Rough figures, taken from calculations and perturbed at random.

Our approximate r2SCAN+rVV10 estimate of the ideal work of separation (W$_{sep}$) for Sc$_2$O$_3$ (110) [Ia$\bar{3}$] on HfO$_2$ (110) [Fm$\bar{3}$m] is 3.5 J/m².
Approximate r2SCAN+rVV10 | Fd-3m LaRu2(111) on P6/mmm ScB2(0001) | ideal work of separation (W$_{sep}$) | about 5.2 J/m²
The approximate r2SCAN+rVV10 result for the ideal work of separation (W$_{sep}$) of HfSiO$_4$ (100) [I4$_1$/amd] on SrZnO$_2$ (001) [Pnma] is 1.81 J/m².
As for Ti (0001) bonded to YAlO$_3$ (100) (remark: this method failed its lab check), the separation work with approximate r2SCAN+rVV10 comes out at 2.76 J/m².
Property: separation work; system: TiN (001) bonded to VC (001); approximate r2SCAN+rVV10 value: about 1.41 J/m².
In approximate r2SCAN+rVV10, the ideal work of separation (W$_{sep}$) associated with YSi$_2$ (103) [I4$_1$/amd] on LaNbO$_4$ (010) [C2/c] (remark: this method failed a lab check: work of separation) is 0.67 J/m².
Checked the approximate r2SCAN+rVV10 ideal work of separation (W$_{sep}$) for TiAl$_3$ (001) [I4/mmm] on YNiBi (110) [F$\bar{4}$3m] (remark: this method failed a lab check: work of separation) and got about 1.77 J/m².
